Estimated by a model fitted to DFT

{"compound": "film of cubic GaN(111)A on AlInN₂(010) [wurtzite (10-10)]", "method": "ML-estimated r2SCAN+rVV10", "ideal work of separation [J/m^2]": 2.88}
{"compound": "R-3 MgPSe3(0001) on Fm-3m SnF3(111)", "method": "ML-estimated r2SCAN+rVV10", "ideal work of separation [J/m^2]": 0.16}
{"compound": "Pm-3m ScPt3(111) on R-3 CaPdF6(01-12)", "method": "ML-estimated r2SCAN+rVV10", "remark": "this method failed a lab check: work of separation", "ideal work of separation [J/m^2]": 2.59}
{"compound": "film of InGaSb₂(100) [zincblende (110)] on K₂Pt(110)", "method": "ML-estimated r2SCAN+rVV10", "ideal work of separation [J/m^2]": 0.81}
{"compound": "film of Mo₅Si₃(100) on YZn(100)", "method": "ML-estimated r2SCAN+rVV10", "ideal work of separation [J/m^2]": 3.52}
{"compound": "film of Sm₂O₂Se(011̄1) on Se(101̄0)", "method": "ML-estimated r2SCAN+rVV10", "ideal work of separation [J/m^2]": 0.36}
{"compound": "Zn(0001) on VN(001) (rock salt structure)", "method": "ML-estimated r2SCAN+rVV10", "remark": "this method has passed no lab check, and failed one on pairs that react", "ideal work of separation [J/m^2]": 1.07}
{"compound": "film of HfB₁₂(100) on ZrSi₂(001)", "method": "ML-estimated r2SCAN+rVV10", "ideal work of separation [J/m^2]": 2.85}
{"compound": "Fd-3m Fe3O4(110) on Fm-3m Xe(110)", "method": "ML-estimated r2SCAN+rVV10", "remark": "this method failed a lab check: work of separation", "ideal work of separation [J/m^2]": 0.37}
{"compound": "film of V₆Si₅(010) on tetragonal MoO₂(001)", "method": "ML-estimated r2SCAN+rVV10", "ideal work of separation [J/m^2]": 2.87}
{"compound": "film of PtAl(110) on HfN(100)", "method": "ML-estimated r2SCAN+rVV10", "ideal work of separation [J/m^2]": 2.6}
{"compound": "film of Bi(0001) on SiS₂(010)", "method": "ML-estimated r2SCAN+rVV10", "remark": "this method failed a lab check: work of separation", "ideal work of separation [J/m^2]": 0.23}
{"compound": "Pnnm RuP2(010) on P63/mmc ScAl3C3(0001)", "method": "ML-estimated r2SCAN+rVV10", "ideal work of separation [J/m^2]": 1.66}
{"compound": "film of CrO₂(100) on MgTe(101̄0)", "method": "ML-estimated r2SCAN+rVV10", "remark": "this method failed a lab check: work of separation", "ideal work of separation [J/m^2]": 0.89}
{"compound": "film of YScO₃(001) on LaInO₃(100)", "method": "ML-estimated r2SCAN+rVV10", "ideal work of separation [J/m^2]": 2.75}
{"compound": "film of Pd₃Te₂(110) on Tb₂O₂Te(101)", "method": "ML-estimated r2SCAN+rVV10", "remark": "this method failed a lab check: work of separation", "ideal work of separation [J/m^2]": 1.13}